Estimates for ideal, clean interfaces

Task: estimate the ML-r2SCAN+rVV10 result for hexagonal BaAg<sub>5</sub> (11-21) on an orthorhombic Fe<sub>3</sub>Al<sub>2</sub>Si<sub>4</sub> (010) substrate.
Answer: interfacial work of separation 2.06 J m-2